Values estimated by a neural network for possibly hypothetical materials (not first-principles results).

crystal, space group, case, functional, remark, result
BO8RbSi3, "C2, no. 5", -, "ML-r²SCAN, quasi-harmonic to first order", -, average linear CTE at 300 K (r2SCAN) 7.0 ×10⁻⁶ K⁻¹
NbPd5Zn, "P4/mmm, no. 123", "neutral palladium vacancy, at the Pd-rich extreme", ML-r2SCAN, -, formation energy E_f 1.66 eV
O2Pt, "P-3m1, no. 164", T = 300 K, ML-r²SCAN+rVV10, -, lattice thermal conductivity without isotope scattering 219 W/(m K)
Cs2RbLi3Mg3Se6, I-4m2, -, ML-r²SCAN+rVV10, -, m_e* 0.30 m_0
Ca2La2MgO12Ti3, "P-1, no. 2", -, ML-r²SCAN+rVV10, -, formation energy from the elements -3.56 eV atom⁻¹
"glassy silicon magnesium yttrium titanium oxide (Mg/(Si+Mg+Y+Ti) = 0.37, Y/(Si+Mg+Y+Ti) = 0.15, Ti/(Si+Mg+Y+Ti) = 0.1)", -, -, an ML model of a learned potential, -, density 3.22 g/cc
Al(111) on RuO2(101) (rutile structure), -, -, ML-r²SCAN+rVV10, this method failed a lab check, separation work 3.49 J/m²
β-Al1.5In0.5O3/β-Al1.25In0.5Ga0.25O3 on β-Al0.25Ga1.75O3(−201), -, -, an ML model of a dielectric-dependent hybrid + SOC, this method failed a lab check, valence band offset (β-Al1.5In0.5O3 relative to β-Al1.25In0.5Ga0.25O3) -0.16 eV
Al6AsP5, "Cm, no. 8", arsenic interstitial, ML-HSE06, further charges may be stable, acceptor ionization energy (-/0) 1.48 eV
P63/mmc La(0001) on C2/m AlNbO4(001), -, -, ML-r²SCAN+rVV10 with HSE06 band edges, this method failed a lab check, n-type Schottky barrier 0.33 eV
LiO3V, "R3c, no. 161", "tantalum incorporated on the vanadium sublattice, under the most favorable growth conditions for the defect", ML-r²SCAN with HSE06 band edges, further charges may be stable, formation energy with the Fermi level at midgap 0.34 eV
PrIr2Cu2, I4/mmm, -, ML-r2SCAN, without LO-TO splitting, highest Γ-point phonon frequency 232 cm^-1